Machine-learning estimates, not calculations

We ran ML-r²SCAN+rVV10 on the I4/mmm Pt2Si(100)/I4/mmm TaNi2(112) interface and found that its work of separation per unit area is 3.9 J/m². When the Pm-3m FeNi3(110)/Pm-3m PbTiO3(110) interface is calculated with ML-r²SCAN+rVV10 (remark: this method failed a lab check: work of separation), the work of separation per unit area is 1.9 J/m².